Surrogate-model predictions

| Crystal | Theory | Remark | Ideal work of separation [J m⁻²] |
|---|---|---|---|
| marcasite-type CuSe₂(010)/cubic MgPd(110) | ML-r2SCAN+rVV10 | - | 1.64 |
| Fm-3m PtIn2(110) on Pnma YScO3(001) | ML-r2SCAN+rVV10 | this method failed a lab check: work of separation | 1.15 |
| C2/m CuAl(001) on Pm-3m SrZrO3(110) | ML-r2SCAN+rVV10 | this method failed a lab check: work of separation | 1.57 |
| C15 PrMg₂(100)/tetragonal FePt(001) | ML-r2SCAN+rVV10 | - | 3.87 |
| Rh(001) on CoSi(110) (FeSi structure) | ML-r2SCAN+rVV10 | this method has passed no lab check, and failed one on pairs that react | 4.32 |
| P-3m1 TiTe2(0001) on P63mc ZnO(10-10) | ML-r2SCAN+rVV10 | this method failed a lab check: work of separation | 0.48 |
| Sb(0001) coating on ZrC(110) | ML-r2SCAN+rVV10 | this method has passed no lab check, and failed one on pairs that react | 1.81 |
| hexagonal Nb₃S₄(10-10)/tetragonal Ca₄Sb₂O(001) | ML-r2SCAN+rVV10 | this method failed a lab check: work of separation | 1.18 |